compound  functional  remark  separation work [J/m²]
BL GeS  ML-r2SCAN+rVV10  this method failed a lab check  0.461
bilayer ThNBr  ML-r2SCAN+rVV10  this method failed a lab check  0.368